crystal	space group	functional	hole mass (along c) [m_e]
YScCF₂	P3m1, trigonal	ML-r2SCAN	17.6
Ba₂GdCu₂GaO₇	Ima2, orthorhombic	ML-r2SCAN	0.64
CdZr2IrO8	Cmmm	ML-r2SCAN	3.4
Ag₂CuF₂Cl	Cmc2₁, orthorhombic	ML-r²SCAN+rVV10	6.4
CaMgHg₂F₆	P2₁, monoclinic	ML-r2SCAN	5.8
CaCdS₂	P-3, trigonal	ML-r²SCAN+rVV10	1.18
Ti2Sn3C10O30	Aea2	ML-r2SCAN	8.8
C4H14N2O11S2Cr	C2/c	ML-r²SCAN+rVV10	14.2
CuNiF4	Fddd	ML-r2SCAN	9.5
ZnIn₂SnP₄	P-4, tetragonal	ML-r²SCAN+rVV10	0.53
Ga₂FeCu₂GeS₇	R3, rhombohedral	ML-r2SCAN	4.7
CsHoZnS₃	Cmcm, orthorhombic	ML-r²SCAN+rVV10	2.71